Surrogate-model predictions for possibly hypothetical materials (not calculations):

cubic yttrium aluminum garnet (Ia-3d, No. 230), Cl on the O site
functional: ML-HSE06
remark: further charges may be stable
transition level above valence band (0/-1): 6.09 eV